Learned estimates of DFT results

## In0.25Al0.1875Ga0.5625P/Al0.9375Ga0.0625As on Al0.25Ga0.75P(001)
ML-HSE06+SOC results
remark: this method failed a lab check
conduction band lineup (Al0.9375Ga0.0625As measured from In0.25Al0.1875Ga0.5625P): -0.30 eV

## GaP0.125As0.875/Si on a (110) Ge substrate
ML-HSE06+SOC results
remark: this method failed a lab check
conduction band lineup (Si measured from GaAs0.875P0.125): -0.45 eV

## Ge/Ga0.8125Al0.1875As on a (110) Ge substrate
ML-HSE06+SOC results
remark: this method failed a lab check
conduction band lineup (Al0.1875Ga0.8125As measured from Ge): 0.11 eV

## Al0.9375Ga0.0625Sb/Al0.5625Ga0.4375Sb on GaSb(001)
ML-HSE06+SOC results
remark: this method failed a lab check
conduction band lineup (Al0.5625Ga0.4375Sb measured from Al0.9375Ga0.0625Sb): -0.01 eV

## Ga0.125In0.875As/GaSb0.3125As0.6875 on a (110) InP substrate
ML-HSE06+SOC results
remark: this method failed a lab check
conduction band lineup (GaAs0.6875Sb0.3125 measured from In0.875Ga0.125As): 0.31 eV

## GaAs0.375P0.5Sb0.125/Al0.4375In0.5625P on a (001) In0.625Ga0.375P substrate
ML-HSE06+SOC results
remark: this method failed a lab check
conduction band lineup (In0.5625Al0.4375P measured from GaAs0.375P0.5Sb0.125): 0.05 eV

## Al0.0625Ga0.9375As0.8125Sb0.1875/ZnTe0.0625Se0.9375 on a (001) AlAs substrate
ML-HSE06+SOC results
remark: this method failed a lab check
conduction band lineup (ZnSe0.9375Te0.0625 measured from Al0.0625Ga0.9375As0.8125Sb0.1875): 0.05 eV

## Zn0.0625Cd0.9375Te/CdTe on Zn0.1875Cd0.8125Te(001)
ML-HSE06+SOC results
remark: this method failed a lab check
conduction band lineup (CdTe measured from Zn0.0625Cd0.9375Te): -0.01 eV

## Cd0.3125Hg0.6875Te/Mg0.25Cd0.75Te on a (110) CdTe substrate
ML-HSE06+SOC results
remark: this method failed a lab check
conduction band lineup (Cd0.75Mg0.25Te measured from Hg0.6875Cd0.3125Te): 1.04 eV

## Ga0.25Al0.75Sb/GaSb0.5As0.5 on a (001) In0.875Al0.125P substrate
ML-HSE06+SOC results
remark: this method failed a lab check
conduction band lineup (GaAs0.5Sb0.5 measured from Al0.75Ga0.25Sb): -0.25 eV

## Si0.5625Ge0.40625Sn0.03125/Ge on a (110) Si substrate
ML-HSE06+SOC results
remark: this method failed a lab check
conduction band lineup (Ge measured from Si0.5625Ge0.40625Sn0.03125): 0.10 eV

## Al0.25In0.75P/Al0.5625Ga0.4375As0.25Sb0.75 on a (001) InP substrate
ML-HSE06+SOC results
remark: this method failed a lab check
conduction band lineup (Al0.5625Ga0.4375As0.25Sb0.75 measured from In0.75Al0.25P): 0.38 eV

## In0.125Al0.0625Ga0.8125As/In0.5625Al0.4375P on GaAs(001)
ML-HSE06+SOC results
remark: this method failed a lab check
conduction band lineup (In0.5625Al0.4375P measured from In0.125Al0.0625Ga0.8125As): 0.29 eV

## In0.5625Ga0.4375Sb/In0.625Al0.375Sb on In0.9375Ga0.0625Sb(001)
ML-HSE06+SOC results
remark: this method failed a lab check
conduction band lineup (In0.625Al0.375Sb measured from In0.5625Ga0.4375Sb): 0.46 eV

## Al0.3125Ga0.6875As/InP on a (001) InP substrate
ML-HSE06+SOC results
remark: this method failed a lab check
conduction band lineup (InP measured from Ga0.6875Al0.3125As): -0.19 eV

## Hg0.0625Mg0.9375S0.375Se0.625/Hg0.0625Cd0.375Mg0.5625S0.875Te0.125 on MgSe0.875Te0.125(001)
ML-HSE06+SOC results
remark: this method failed a lab check
conduction band lineup (Hg0.0625Cd0.375Mg0.5625S0.875Te0.125 measured from Hg0.0625Mg0.9375S0.375Se0.625): -0.37 eV